Machine-learning estimates, not calculations

compound & theory & remark & work of separation [J/m²] \\
\hline
LaMg3(100) deposited on Ti2GaC(0001) & estimated r2SCAN+rVV10 & - & 2.43 \\
ZrSiSe(001) deposited on HfSi2(010) & estimated r2SCAN+rVV10 & - & 2.1 \\
Fm-3m Co2FeSi(100) on Im-3m Li(100) & estimated r2SCAN+rVV10 & - & 2.47 \\
rhombohedral Ga2O3(0001) deposited on GaSb(111)B & estimated r2SCAN+rVV10 & - & 1.23 \\
TiH2(101) deposited on NbAs2(20-1) & estimated r2SCAN+rVV10 & - & 2.03 \\
4H SiC(10-10) deposited on ZnRh2O4(111) & estimated r2SCAN+rVV10 & - & 3.91 \\
Bi(0001) deposited on CoPt(001) & estimated r2SCAN+rVV10 & - & 2.26 \\
Sr2ZnN2(001) deposited on cubic ZnS(100) & estimated r2SCAN+rVV10 & - & 1.45 \\
P21/c HfO2(10-1) on Pnma BaBr2(100) & estimated r2SCAN+rVV10 & - & 0.79 \\
CrO2(110) deposited on CdGeAs2(110) & estimated r2SCAN+rVV10 & this method failed a lab check: work of separation & 0.88 \\
P4/mbm V3B2(110) on P63/mmc PdTe(10-10) & estimated r2SCAN+rVV10 & - & 3.38 \\
P4/mmm BaNb7O9(001) on F-43m GaSb(100) & estimated r2SCAN+rVV10 & this method failed a lab check: work of separation & 1.12 \\
V3Sb(110) deposited on NbP(103) & estimated r2SCAN+rVV10 & - & 4.64 \\
Fm-3m TiN(100) on Pm-3m SrTl(111) & estimated r2SCAN+rVV10 & - & 0.96 \\
LaCuO3(10-14) deposited on Zr(0001) & estimated r2SCAN+rVV10 & - & 6.92 \\
VN(100) deposited on Cu2GeTe3(010) & estimated r2SCAN+rVV10 & - & 0.65 \\